Estimates, from a fitted model

For each compound: ML-estimated bandgap [electron-volts]; ML-estimated fusion temperature [kelvin]
Mn₀.₄Ni₀.₆O (Fm3̄m, cubic) is 3.4 1992
SnSe₀.₉₈I₀.₀₂ (Pnma, orthorhombic) is 0.9 1055
Ga₃Ag₆In₅Se₁₅ is 1.5 1133
LiYbTe₁.₂Se₀.₈ is 1.4 1394
BeS₀.₉Se₀.₁ is 4.2 2139
K₂Ca₀.₂Ba₀.₈Ta₂O₇ is 3.8 1751
InGdSe₃ (P2₁/c, monoclinic) is 1.4 1326
Ag₂ZnGeS₄ is 2.5 1175
BaZn₂As₀.₀₃P₁.₉₇O₈ (P2₁/c, monoclinic) is 5.6 1446
Cs₁.₉₆Tl₀.₀₄PtBr₆ is 1.8 818
Y₂Ba₃P₄S₁₆ is 3.4 1267
Rb₁.₈₈Na₀.₁₂Te is 2.8 1016
InAs₀.₂₇Sb₀.₇₃ is 0.12 872
Nb₂CsPS₁₀ is 1.9 998
Sr₁.₉₇MgBa₀.₀₃Ge₂O₇ is 5.4 1789
AgAl₀.₉In₀.₁Te₂ is 2.1 1093
Sr₂Zn₀.₉Co₀.₁WO₆ is 3.0 1920
ZrKNO₅ is 4.0 1115
Cu₃Cr₄P₆S₂₄ is 1.3 991
Sc₁.₇₅Sb₀.₂₅Se₃ is 1.1 1577
LiMgP₀.₈₅V₀.₁₅O₄ (Pnma, orthorhombic) is 4.2 1428
Zn₃Ta₂Ge₂As₈ (C2, monoclinic) is 0.9 1219
Rh₆NdRbSe₁₁ is 0.53 1433
Nb₂BaN₂O₁₁ (R3̄m, rhombohedral) is 3.2 1037